Crystal; Symmetry; Theory; Remark; Result
RuV deposited on a-ZrO2; -; ML-r2SCAN meta-GGA; a learned potential made the glass; W_sep (unrelaxed) 2.99 J m⁻²
N2H8BiTeF3; P-6m2, No. 187; ML-r2SCAN meta-GGA; -; valence-band hole effective mass 0.77 m0